crystal  space group  case  theory  remark  result
SrCa2WO6  R-3  (10-17) surface  ML-r2SCAN meta-GGA  -  ionization potential 5.10 eV
La2Pd2O5  P42/m  Ca on La's site, in the growth that favours it most  ML-r²SCAN with HSE06 band edges  further charges may be stable  formation energy with Fermi level in mid gap 0.09 eV